Estimates from a network trained on simulations:

junction between In0.5Ga0.5Sb and In0.75Al0.25As, coherently strained to (110)-oriented InSb; ML-HSE06 + SOC (remark: this method failed a lab check); conduction band step from In0.5Ga0.5Sb to In0.75Al0.25As: -0.6 eV
Mn4Rh6CuAuIn4 [P21], (301) surface; ML-DFT (r2SCAN); ΔE_H* (r2SCAN): -0.7 eV
Nb3Pt deposited on InP(001); ML-r²SCAN with HSE06 band edges (remark: this method failed a lab check); φ_Bn: 0.4 eV
C2H5O2N(001) slab [P21], from the bulk band edges; ML-DFT (r2SCAN); ionisation energy: 6.6 eV
CrZr2AlC [P4/mmm]; ML-DFT (r2SCAN); E_form: -0.5 eV atom⁻¹
SrCu16Hg7Ge8Te32 [P-4]; ML-HSEsol; E_form: -0.2 eV atom⁻¹
BiGaO3/NaSbO3 on PbTiO3(001); an ML model of a dielectric-dependent hybrid + SOC (remark: this method failed a lab check); valence band step from NaSbO3 to BiGaO3: 1.5 eV
junction between In0.125Al0.875As0.375P0.625 and Si0.90625Ge0.0625Sn0.03125, coherently strained to (110)-oriented In0.3125Ga0.6875P; ML-HSE06 + SOC (remark: this method failed a lab check); valence band step from Si0.90625Ge0.0625Sn0.03125 to In0.125Al0.875As0.375P0.625: -0.7 eV
hexagonal Ti(0001)/hexagonal LaZn5(11-21) interface; ML-r²SCAN+rVV10 (remark: this method failed a lab check); W_sep: 3.3 J/m²
ZnF2 [P42/mnm]; ML-hybrid DFT (HSE06); predicted electronic band gap: 6.2 eV
RbGeIO6 [P312]; ML-DFT (r2SCAN); optical permittivity ε_opt: 2.9
PtTe–1L PtTe2 interface; ML-r²SCAN+rVV10 with HSE06 band edges (remark: this method failed a lab check); φ_Bn: 0.8 eV
Re3Mo/amorphous HfO2, with 7 O/nm² at the interface; ML-DFT (r2SCAN) (remark: a learned potential made the glass; this method failed a lab check); effective work function of the metal on the dielectric: 4.7 eV
cubic AcH2(110)/corundum-type Mg4Nb2O9(0001) contact; ML-r²SCAN+rVV10 with HSE06 band edges (remark: this method failed a lab check); φ_Bn: 0.5 eV
cubic NdSe(100)/orthorhombic NiSi(111) interface; ML-r²SCAN+rVV10 (remark: this method failed a lab check); W_sep: 2.1 J/m²
LaScZnGe4Pd3Pt4 [P4mm]; ML-DFT (r2SCAN); plasma frequency ω_p: 4.0 eV
KAg2AsSe3S(010) slab [Cm]; ML-r²SCAN+rVV10; ionisation energy: 5.2 eV
junction between Al0.3125Ga0.6875Sb and Al0.8125Ga0.1875Sb, coherently strained to (110)-oriented In0.6875Al0.3125P; ML-HSE06 + SOC (remark: this method failed a lab check); valence band step from Al0.8125Ga0.1875Sb to Al0.3125Ga0.6875Sb: 0.2 eV
Ge-As-Se-S glass (29 at.% As, 23 at.% Se and 14 at.% S, balance Ge); ML-r²SCAN+rVV10 (remark: a learned potential made the glass); ΔE_f: -0.1 eV atom⁻¹
Na3CoO4 [Pmn21]; ML-r²SCAN+U and HSE06; optical permittivity ε_opt: 3.1
BaNpAgF7 [P21/c]; ML-DFT (r2SCAN); average electron effective mass: 42 m0
Y-doped Co at 800 K; ML-DFT (r2SCAN); grain-boundary segregation free energy ΔG_seg: -1.5 eV
CaYTa4Zn4Ni3 [R-3m]; ML-DFT (r2SCAN); E_form: -0.2 eV atom⁻¹
amorphous Ge0.8Sc0.2O1.16N0.5 on GaN; ML-r²SCAN with hybrid band edges (remark: a learned potential made the glass; this method failed a lab check); CBO (Ge0.8Sc0.2O1.16N0.5 minus GaN): 0.9 eV
Rb2Te3O9(SeO3) [P63]; ML-DFT (r2SCAN); hole effective mass m_h*: 10 m0
PbZrGeO5 [C2/c]; ML-DFT (r2SCAN); predicted electronic band gap: 3.6 eV
TmMg3AlCoIr(100) slab [F-43m]; ML-RPBE; RPBE adsorption energy of N: -0.8 eV
Zr2Mo3Co(11-20) slab [P63/mmc]; ML-DFT (r2SCAN); vacuum work function: 3.9 eV
trigonal Si3N4(10-10)/tetragonal CuGaSe2(101) heterojunction, fit 3; ML-r²SCAN+rVV10 with HSE06 band edges; valence band step from CuGaSe2 to Si3N4: -1.4 eV
monoclinic CoGe(001)/hexagonal LaZn5(11-21) interface; ML-r²SCAN+rVV10 (remark: this method failed a lab check); W_sep: 3.2 J/m²
Li3Ca2Nb15 [Imm2]; ML-r²SCAN, quasi-harmonic to first order; direction-averaged linear expansion coefficient α_L(300 K) computed with the r2SCAN functional: 9 10⁻⁶/K
largely disordered Hf3Be/amorphous HfO2, with 2 O/nm² at the interface; ML-DFT (r2SCAN) (remark: a learned potential made the glass); work of adhesion W_ad for rigid separation: 4.0 J/m²